Estimates, from a fitted model

# ML-estimated band-gap energy [eV]; ML-estimated melting temperature [K]; ML-estimated Debye temperature Θ_D [K]; ML-estimated modulus of rigidity [GPa]
Cd₃AgPSe₅.₁Te₀.₉ | 1.5 1050 173 15.0
Ge0.71TeAl0.29 | 0.8 838 205 17.8
Er₂CaS₄ | 2.9 1932 286 33.0
cubic CdS₀.₃₇Te₀.₆₃ (F4̄3m, cubic) | 1.5 1351 171 15.8
rhombohedral NbGeSe₃ (R3̄, rhombohedral) | 0.70 1194 232 25.8
Bi₂Te₂.₉₄Se₀.₀₆ | 0.18 855 161 18.5
CsMnC3O3 | 2.9 978 263 16.2
SrInCuSe3 | 1.8 1203 210 21.1
CsBaSeF | 3.9 1264 178 15.3
CoIn₂H₂N₂ | 1.4 1015 353 46.0
Al₀.₆Fe₀.₄F₃ | 4.7 1062 513 47.4
orthorhombic Ga₂Se₂S (Pnma, orthorhombic) | 2.5 1248 250 21.6
La₃In₀.₈Al₀.₂Sn₀.₅Se₇ | 1.8 1462 218 23.1
Ba₁.₇₂₄H₂.₄₄₇Cl₀.₇Br₀.₃ | 3.2 1090 237 18.9
Al₂Ba₃SiTe₈ | 1.6 1250 159 13.6
Cu1.85Mg0.66Hg0.44SnS4.1 | 1.2 1182 268 24.3
Cu₀.₈₈Ga₀.₈₁₅Ge₀.₀₈₅Cd₀.₀₈₅S₂ | 2.2 1336 335 33.2
RbTlSe2 | 1.7 852 139 11.4
Sr2Ni3Br2O4 | 2.5 1670 268 28.1
Cs4TlI13Pt2 | 1.2 740 103 6.4
NbMnLiS₄ | 1.6 1278 304 25.1
tetragonal GaCl₄H₄N (I4₁/a, tetragonal) | 5.7 387 203 6.1
Zn₂KBI₂O₃ | 5.4 1049 193 12.4
Sn₀.₀₃In₁.₉₇Ru | 0.11 1372 306 63
AlO0.01N0.99 | 6.1 2911 964 132
rhombohedral BaO₁₁Sb₂V₂ (R3̄m, rhombohedral) | 2.4 1439 363 35.4
Rb₀.₈Cs₀.₂Ag₅P₂S₈ | 2.6 955 196 12.6
K₀.₈₅Cs₀.₁₅NiI₃ | 1.5 835 122 6.8
PbNa₂Cl₄ | 4.1 707 194 10.2
BeCd₂.₈Hg₁.₂Se₅ | 1.5 1259 191 19.4
Li6Eu3Cd6P8 | 1.1 1273 296 35.1
Zn₃Cs₂S₄ | 4.0 1353 226 17.7